According to ML-HSE06 + spin-orbit coupling, the junction between InxGa1−xSb (x = 0.25) and In0.5625Ga0.4375As0.125P0.875 on GaSb(001) (remark: this method failed a lab check) has a CBO (In0.5625Ga0.4375As0.125P0.875 relative to In0.25Ga0.75Sb) of -0.36 eV.
At the ML-DFT (r2SCAN) level, Ir at infinite dilution in Mg in I4/mmm shows a solution energy E_sol (elemental solute reference) of -0.96 eV.
According to ML-r2SCAN with HSE06 band edges, Y on O-terminated diamond(111) (remark: this method failed a lab check) has an electron injection barrier of 4.29 eV.
At the ML-hybrid DFT (HSE06) level, K3VAs2O3F12 in P21/m shows a predicted energy band gap of 5.01 eV.
According to ML-DFT (r2SCAN), La2HfMgPtPbO9 in C2/m (at 300 K) has a κ_lat without phonon-isotope scattering of 2.19 W/(m·K).
At the ML-DFT (r2SCAN) level, amorphous Si80La20 oxynitride with 32% N (remark: a learned potential made the glass) shows a static relative permittivity of 9.6.
At the ML-DFT (r2SCAN) level, Ta solute in Al at 800 K shows a grain boundary segregation free energy of -0.31 eV.
At the ML-r2SCAN with HSE06 band edges level, a Nd-on-Ba substitution (Nd(Ba)) in BaHf2O5 in C2/m (in the growth that favours it most) (remark: further charges may be stable) shows a defect formation energy with EF halfway between the VBM and CBM of -1.49 eV.
According to ML-DFT (r2SCAN), Ac2TiO5 in Pnma has a static εr of 23.2.
According to ML-r2SCAN+rVV10, TbTe (100) with a MoB (001) overlayer (remark: this method failed a lab check) has an interfacial work of separation of 1.94 J/m^2.
According to ML-DD-RSH-CAM, Al on the Sb site (Al(Sb)) in Zn8In7Al8SbO32 in C2/m (remark: further charges may be stable) has a (+1/0) thermodynamic transition level above the valence band edge of 1.14 eV.
At the ML-DFT (r2SCAN) level, the (110) surface plane of ordered Cs0.5Rb0.5Cr2GaO8 in P-1 (from the bulk band edges) shows a VBM depth below vacuum of 8.06 eV.